Estimated by a model fitted to DFT

ferroelectric orthorhombic HfO2, hafnium vacancy next to hafnium-site lutetium (V_Hf–Lu_Hf)
functional: ML-predicted HSE06
complex binding energy for Lu_Hf′ + V_Hf′′ → (Lu_Hf-V_Hf)′′′ (positive if bound): -0.08 eV

4H-CSi in P6_3mc, no. 186, carbon-site strontium next to carbon-site boron (Sr_C–B_C)
functional: ML-estimated HSE06
remark: shallow levels aren't counted
(+/3+) charge transition level above the VBM: 0.55 eV

wurtzite GaN in P63mc, S on N's site next to interstitial O
functional: ML-HSE06
complex binding energy for S_N• + O_i× → (S_N-O_i)• (positive if bound): -0.02 eV

wurtzite AlN in P63mc, Ga on Al's site next to Sr on Al's site
functional: ML-HSE06
remark: shallow levels aren't counted
(−/0) charge transition level above the VBM: 1.28 eV